LaLuO3/KTaO3 on CaHfO3(001) | an ML model of a dielectric-dependent hybrid + SOC (remark: this method failed a lab check) | valence band offset ΔE_v (positive if lower in the second layer): 0.5 eV
Ag2In2TeSe3 (C2, no. 5), point defect H(i) | ML-r2SCAN+rVV10 with HSE06 band edges (remark: further charges may be stable) | transition level ε(+1/0) measured from the VBM: 0.9 eV
Ca3Cr2O9 (Cmcm, no. 63) | ML-DFT (r2SCAN) | ΔE_f: -2.6 eV atom⁻¹
KNbN2(110) surface (C2/c, no. 15) | ML-DFT (r2SCAN) | ionization potential (IP): 3.4 eV